About these data: all values are estimated by a machine-learned model of the named method and are neither calculated nor measured. Some random noise has been added.

The dopant segregation energy (positive if the dopant prefers the semiconductor interior to every interface site) for an interface between BaGe and Si(001) containing an interstitial Au atom (remark: an idealized interface), according to surrogate r2SCAN, is about -3.4 eV.
Surrogate HSE06 | the Zn_i defect next to Br substituting for O in α-Al2O3 | neutral-pair binding energy (positive when the pair is more stable than its separate neutral parts) | -1.41 eV
The value we adopt for the surrogate HSE06 defect-defect binding energy of a complex of one Hf atom in an interstitial position and Bi substituting for O at nearest-neighbour separation in CeO2 (remark: all defects neutral) is 1.4 eV.
Evaluating the interfacial work of separation (both surfaces relaxed, impurity retained by the one that binds it more strongly) for Ni(111) deposited over Zr at an areal density of 13.9 nm^-2 on HfO2(001) (baddeleyite structure) (remark: this method failed a lab check: a work of adhesion's change between two substrates) with surrogate r2SCAN+rVV10 gives about 2.2 J/m2.
With the surrogate r2SCAN functional, the segregation energy (negative when the best interface site is more stable than a site inside the semiconductor) for one Be atom in place of a host Ge atom placed at the Cu (fcc)-on-Ge(110) interface (remark: an idealized interface) works out to -0.43 eV.
Turning to the Sn(100)/rhombohedral MoB2-type MoB2(10-14) stack with Al at 0.40 monolayer coverage between the layers (remark: not checked against measurements), the surrogate r2SCAN film-substrate work of separation (including relaxation, with the impurity remaining on the surface where it is more stable) amounts to about 0.8 J/m².
The table lists the surrogate r2SCAN minimum segregation energy (interface minus semiconductor interior, at the most favourable site) for C occupying one Si site at an interface site in the NiSi2/SiGe(110) stack (remark: an idealized interface) as -0.6 eV.
Evaluating the film-substrate work of separation (including relaxation, with the impurity remaining on the surface where it is more stable) for Mg(0001) bonded to B-ended aluminium diboride-type ScB2(11-21) with H at an areal density of 4.8 nm^-2 in between (remark: not checked against measurements) with surrogate r2SCAN gives about 2.0 J/m2.
When Sb on the O sublattice and one vanadium atom in place of a host Al atom on neighbouring sites in α-Al2O3 is treated with surrogate HSE06, the neutral-pair binding energy is about 4.7 eV.
According to surrogate r2SCAN, the segregation energy (best interface site versus semiconductor bulk, negative values favour pile-up) for an interstitial S atom at the Zr5Ge3/Si(110) interface (remark: an idealized interface) equals -1.4 eV.
Within surrogate HSE06, the defect-pair binding energy (all species neutral, positive for attraction) for the 1NN complex of a single B interstitial with the P_N substitutional defect in AlN (P63mc) comes to 1.5 eV.
The table lists the surrogate HSE06 defect-pair binding energy (all species neutral, positive for attraction) for a vacancy left by a missing Si atom directly beside substitutional Ga on the Si site in ZrSiO4 (I41/amd) as 0.1 eV.
Note on the In2AlV complex in silicon: total binding energy (neutral cluster relative to all its separate neutral parts, positive if bound) with surrogate HSE06 is about 4.6 eV.
Here the interstitial detachment energy (cost of moving the added interstitial far from the cluster, all species neutral) for the defect in silicon made by adding interstitial Au to the Al4V complex is given by surrogate HSE06 as about 3.8 eV.
If you need the segregation energy (best interface site versus semiconductor bulk, negative values favour pile-up) for Co at an interstitial site located at the Si(001)/amorphous Si0.9Ge0.1O2 boundary (remark: an idealized interface; a learned potential made the glass), surrogate r2SCAN gives -1.1 eV.
